Properties predicted by machine learning for possibly hypothetical materials (not simulated directly)

[ML-r2SCAN] crystalline Mo3Si on amorphous ZrO2 (remark: a learned potential made the glass): work of adhesion Wad for rigid separation = 2.37 J/m^2
[ML-r2SCAN+rVV10 with HSE06 band edges] I4/mmm Ba2ZrO4 (001)/P4mm BaTiO3 (100) heterojunction, coincidence cell 4: valence band lineup (film measured from the substrate) = -0.31 eV
[ML-r2SCAN+rVV10] Fm-3m KF (100)/Im-3m W (110) interface (remark: this method failed a lab check): ideal work of separation (W_sep) = 0.60 J/m^2
[ML-r2SCAN] Mg6Ga5Cu6Pt7 (P2/m, No. 10): bulk elastic modulus = 131 GPa
[ML-r2SCAN] Au3Mn2Co (Pmmm): formation energy from the elements = -0.17 eV atom⁻¹
[ML-r2SCAN+rVV10] double-layer HfTe2I2 (remark: this method failed a lab check): work of adhesion (Wad) = 0.236 J/m^2
[ML-r2SCAN] crystalline AlMo on amorphous HfO2 (remark: a learned potential made the glass): work of adhesion Wad for rigid separation = 2.43 J/m^2
[ML-r2SCAN+rVV10 with HSE06 band edges] CuZn (110)/SnO2 (101) (rutile structure) interface: ΦBn = -0.08 eV
[ML-r2SCAN with HSE06's shift] amorphous Si57Al34B9 oxynitride with 50% N (remark: a learned potential made the glass; this method failed a lab check): estimated Tauc optical gap = 5.10 eV
[ML-r2SCAN] NaLiMgSe2 (Cc, No. 9): electronic dielectric permittivity εel (r2SCAN meta-GGA) = 3.98
[ML-r2SCAN] aluminum arsenite (AlAsO3) (Pnma, No. 62), temperature: 300: κL (avg., isotopically pure, 300 K, r2SCAN-BTE) = 5.8 W m-1 K-1
[ML-r2SCAN] CsPaAs2 (P-3m1, No. 164): low-frequency dielectric constant = 19.6